# Properties predicted by machine learning for materials that may not exist

Si0.09375Ge0.90625/MgS on GaAs(001)
functional: ML-HSE06 with spin–orbit coupling
remark: this method failed a lab check
valence band step from MgS to Si0.09375Ge0.90625: 2.54 eV

MgHgF5 (magnesium mercury fluoride) [P21/c, #14]
functional: ML-r²SCAN+U
shear modulus of elasticity: 22.4 GPa

amorphous aluminum tantalum lanthanum silicon oxide (Al0.42Ta0.27La0.25Si0.06O1.8)
functional: ML-DFT (r2SCAN)
remark: a learned potential made the glass
formation energy: -3.27 eV atom⁻¹

Al2Mo5Pd5Pt2 intermetallic [Immm, #71]
functional: ML-DFT (r2SCAN)
shear modulus of elasticity: 107 GPa

film of Nb (110) on Re-terminated rhenium diboride-type ReB2 (0001)
functional: ML-r²SCAN+rVV10
remark: this method failed a lab check
W_sep: 5.34 J m⁻²

cubic Co2MnSi (110) grown on hexagonal Cr2AlC (0001)
functional: ML-r²SCAN+rVV10
remark: this method failed a lab check
W_sep: 5.15 J m⁻²

LiSO2 [R-3m], at 300 K
functional: ML-r²SCAN+U
lattice contribution to thermal conductivity in the isotopically pure limit: 2.95 W m-1 K-1

amorphous Al51Mo49 oxide
functional: ML-DFT (r2SCAN)
remark: a learned potential made the glass
DC dielectric constant: 9.4

MgCu2-type ZrW2 (100)/NaCl-type NdN (100)
functional: ML-r²SCAN+rVV10 with HSE06 band edges
remark: this method failed a lab check; 4f levels left out
n-type Schottky barrier height: -0.41 eV

Pt6AlGe (platinum aluminum germanide) [P4/mmm, #123], (1 1 0)-oriented surface
functional: ML-DFT (r2SCAN)
surface formation energy: 1.81 J m⁻²

amorphous Mo62Ca38 oxide
functional: ML-DFT (r2SCAN)
remark: a learned potential made the glass
DC dielectric constant: 12.4

two-layer CoSb2O3Br2
functional: ML-r²SCAN+rVV10
remark: this method failed a lab check
work of separation W_sep: 0.251 J m⁻²

Ti3Pd on amorphous ZrO2
functional: ML-DFT (r2SCAN)
remark: a learned potential made the glass
ideal work of separation with unrelaxed surfaces: 4.09 J m⁻²

Ta3Ba on amorphous Al2O3 with 2 O/nm² between them
functional: ML-DFT (r2SCAN)
remark: a learned potential made the glass; this method failed a lab check
gate electrode EWF: 3.17 eV

Ag3Sb7O19 [P63/m]
functional: ML-hybrid DFT (HSE06)
predicted energy gap: 1.65 eV

TiV2O6 [C2/m]
functional: ML-hybrid DFT (HSE06)
optical permittivity ε_opt: 4.96

Cs2(NO3)Br [Imm2, #44]
functional: ML-r²SCANh
predicted energy gap: 4.53 eV

crystalline Sn gate on amorphous HfSiO4
functional: ML-DFT (r2SCAN)
remark: a learned potential made the glass; this method failed a lab check
gate electrode EWF: 4.42 eV

amorphous bismuth tantalum oxide (Bi0.55Ta0.45O1.95)
functional: ML-r²SCAN+rVV10
remark: a learned potential made the glass
mass per unit volume: 8.38 g/cm^3

amorphous Ge61P39
functional: ML-r²SCAN+rVV10
remark: a learned potential made the glass
formation energy: 0.08 eV atom⁻¹

CaGa2Ge2Pd2C [P4mm, #99]
functional: ML-PBEsol with spin–orbit coupling
resistivity ρ at 300 K: 27.3 micro-ohm cm

amorphous La39Sb17Se44
functional: ML-r²SCAN+rVV10
remark: a learned potential made the glass
Young modulus: 44.8 GPa

VFe2Cu4PO12 [Cm, #8]
functional: ML-r²SCAN+U
shear modulus of elasticity: 52 GPa

K2Be7Ga7Sn2N7O10 [Pca21, #29]
functional: ML-DFT (r2SCAN)
optical permittivity ε_opt: 3.98